Estimates, from a fitted model

For each compound: ML-estimated formation enthalpy [eV/atom]; ML-estimated highest phonon frequency [cm^-1]
Y₂Pt₂O₇ -2.3 691
Na₅Al₃I₁₄ [P4/mnc, tetragonal] -1.1 358
PdBr4 -0.26 280
Ca₀.₀₁Sr₂.₉₉Ti₂O₇ -3.4 707
B2Nb0.783Ta0.087 -0.70 836
aluminum monoselenide -1.0 445
Nd₈Tl₃ -0.35 124
Ti₂Co₃Si -0.59 420